Estimated by a model fitted to DFT

| Crystal | Space group | System | Method | Result |
|---|---|---|---|---|
| A-La2O3 | - | B_La-C_i pair | ML-estimated HSE06 | binding energy (positive if they attract) (B_La(0) + C_i(-2) → B_La–C_i(-2)) 1.87 eV |
| wurtzite AlN | - | nearest-neighbor pair of an extra, interstitial Li atom and a Na_Al substitution | ML-HSE06 | pair binding energy for a Fermi level at mid-gap 1.68 eV |
| wurtzite GaN | - | substitutional Sc on the Ga site in the first coordination shell of the Y_Ga substitutional defect | estimated HSE06 | binding energy (positive if they attract) (Fermi level at the valence band's top) 0 eV |
| monoclinic ZrO2 | - | complex of magnesium substituting for zirconium and zirconium in place of one oxygen atom | ML-predicted HSE06 | binding energy associated with Mg_Zr(-2) + Zr_O(+4) → Mg_Zr–Zr_O(+2) 3.31 eV |
| α-Al2O3 | - | fluorine atom at an interstitial site beside substitutional carbon on the oxygen sublattice | surrogate HSE06 | charge-neutral pair binding energy 3.21 eV |
| α-quartz SiO₂ | No. 154 | Sn substitutional on Si adjacent to interstitial vanadium | estimated HSE06 | association energy (positive means attraction) for (Sn(Si)–vanadiumᵢ)⁻ formed from Sn(Si)⁻ + vanadiumᵢ⁰ 1.72 eV |
| monoclinic Ga2O3 | - | nearest-neighbor pair of Na substituting for Ga and Ba substituting for Ga | ML-estimated HSE06 | fixed-charge binding energy for Ba_Ga(+1) + Na_Ga(0) → Ba_Ga–Na_Ga(+1) 1.86 eV |
| monoclinic HfO2 | - | N on O's site next to N on O's site | ML-predicted HSE06 | fixed-charge binding energy for N_O(+2) + N_O(+2) → N_O–N_O(+4) 2.91 eV |
| zinc-blende GaAs | - | Sc on Ga's site next to Zr on Ga's site | ML-HSE06 | complex binding energy with E_F at mid-gap 0.03 eV |
| wurtzite ZnO | - | La in place of one Zn atom beside a C_O substitution | ML-HSE06 | defect-pair binding energy for C_O(-1) + La_Zn(+1) → C_O–La_Zn(0) 0.76 eV |
| anatase TiO2 | - | Li substituting for Ti paired with Nb substituting for Ti | ML-predicted HSE06 | binding energy (positive if they attract) (Li_Ti(0) + Nb_Ti(+1) → Li_Ti–Nb_Ti(+1)) 0.16 eV |
| diamond | - | B on the C sublattice next to the K_i defect | surrogate HSE06 | binding energy (positive if they attract) (B_C(-1) + K_i(+1) → B_C–K_i(0)) 1.24 eV |
| diamond cubic Si | Fd-3m | interstitial Cl next to an extra, interstitial Ni atom | estimated HSE06 | binding energy (positive if they attract) (Fermi level at the conduction band's bottom) 0.32 eV |
| zinc-blende InP | - | Li_i defect directly beside the O_P substitutional defect | ML-predicted HSE06 | energy released by the reaction O_P(+1) + Li_i(+1) → O_P–Li_i(+2) -0.16 eV |
| zinc-blende SiGe | F-43m | 1NN complex of one P atom in place of a host Si atom with In substituting for Si, an ordered alloy | ML-HSE06 | binding energy evaluated at the valence band's top 0.33 eV |
| cubic BN | - | complex of Sb substituting for B and Sr on the B site | ML-estimated HSE06 | binding energy of the 0 complex 1.01 eV |
| quartz-type GeO2 | - | S on O's site next to Ta on Ge's site | surrogate HSE06 | binding energy (positive if they attract) (Fermi level at the conduction band's bottom) 0.23 eV |
| fluorite CaF2 | - | interstitial H atom with substitutional Mn on the Ca site as its nearest neighbour | surrogate HSE06 | complex binding energy for total charge -2 0.24 eV |
| zinc-blende ZnSe | - | Li substituting for Zn paired with substitutional Ga on the Zn site at nearest-neighbour distance | estimated HSE06 | binding energy (positive if they attract) (Fermi level at the valence band's top) 0.44 eV |
| 4H-SiC | P63mc | Au in place of one C atom next to a N_i interstitial | ML-predicted HSE06 | binding energy with pair and constituents neutral 1.56 eV |
| beta-Si3N4 | - | complex of In at a Si site and an O atom at an interstitial site | ML-predicted HSE06 | charge-conserving binding energy for In_Si(-1) + O_i(0) → In_Si–O_i(-1) 0.24 eV |
| bulk 2H-WS2 | - | complex of Li on the W site and a Co atom at an interstitial site | ML-predicted HSE06 | binding energy associated with Li_W(-1) + Co_i(+1) → Li_W–Co_i(0) 1.29 eV |
| zinc-blende ZnTe | - | Ge on Zn's site next to a vacancy of Zn | surrogate HSE06 | binding energy when E_F lies at the valence band's top 0.52 eV |
| MgO | Fm-3m | Cl on O's site next to a vacancy of Mg | ML-HSE06 | stabilization energy of the pair in Cl_O(+1) + v_Mg(+1) → Cl_O–v_Mg(+2) 1.6 eV |
| diamond-cubic Ge | - | Sn on Ge's site next to Zn on Ge's site | surrogate HSE06 | binding energy in the neutral charge state 0.1 eV |
| cubic BAs | F-43m | B monovacancy next to the Mn interstitial | ML-predicted HSE06 | binding energy at E_F = mid-gap 2.5 eV |
| zinc-blende AlAs | - | first-neighbour pair formed by one Ni atom in an interstitial position and a single In atom replacing Al | ML-HSE06 | equilibrium binding energy at mid-gap 0.11 eV |
| bixbyite In₂O₃ | Ia3̄ | complex formed by a vanadium interstitial and substitutional Cl on the O site | ML-hybrid DFT (HSE06) | complex binding energy (> 0 is attractive) for (Cl_O-vanadiumᵢ)²⁺ formed from Cl_O⁺ + vanadiumᵢ⁺ -0.41 eV |